Q: What does ML-r2SCAN with hybrid band edges give for the amorphous Ti₀.₆Zr₀.₄O₂/3C-SiC interface (remark: a learned potential made the glass; this method failed a lab check)?
A: The CBO (Ti₀.₆Zr₀.₄O₂ relative to 3C-SiC) is 1.02 eV.

Task: estimate the ML-r2SCAN+rVV10 result for C₂₄H₃₀Dy₂O₁₈Ta₆ [P1̄].
Answer: effective mass of holes 12.4 m₀

Task: estimate the ML-r2SCAN meta-GGA result for Cs2KAlP2 [Ibam].
Answer: incompressibility 20.8 GPa

Task: estimate the ML-r2SCAN+rVV10 result for an orthorhombic OsAs₂(010)/orthorhombic In₄Se₃(100) stack (remark: this method failed a lab check).
Answer: work of separation per unit area 0.91 J m-2

Q: What does ML-r2SCAN meta-GGA give for In and Al on each other's sites in Al3InC [Pm-3m] (charge: 0)?
A: The ΔE for site exchange of a nearby atom pair is 1.35 eV.

Task: estimate the ML-r2SCAN meta-GGA result for Ho₂ReZn(110) [Fm3̄m].
Answer: surface energy 1.31 J m-2

Task: estimate the ML-r2SCAN with HSE06's shift result for amorphous Hf74Si26 oxide (remark: a learned potential made the glass; this method failed a lab check).
Answer: estimated optical band gap (Tauc) 5.71 eV

Task: estimate the ML-r2SCAN with hybrid band edges result for the amorphous Ta₀.₆Zn₀.₄O₁.₆₃N₀.₁₈/4H-SiC interface (remark: a learned potential made the glass; this method failed a lab check).
Answer: CBO (Ta₀.₆Zn₀.₄O₁.₆₃N₀.₁₈ relative to 4H-SiC) 0.22 eV

Task: estimate the ML-r2SCAN meta-GGA result for a Nb₃W gate electrode on amorphous Al₂O₃ (remark: a learned potential made the glass).
Answer: unrelaxed work of separation 2.82 J m-2

Q: What does ML-r2SCAN meta-GGA give for TlInF₄ [C2/c]?
A: The effective mass of holes is 2.55 m₀.

Task: estimate the ML-r2SCAN meta-GGA result for a neutral Ir vacancy in La2Ir3Al [R-3m] (Ir-rich).
Answer: defect formation energy 2.14 eV

Task: estimate the ML-r2SCAN+rVV10 with HSE06 band edges result for SiO₂(101) (I4̄2d) deposited on monoclinic Ga₄GeO₈(201̄).
Answer: VBM of SiO₂ relative to Ga₄GeO₈ -0.82 eV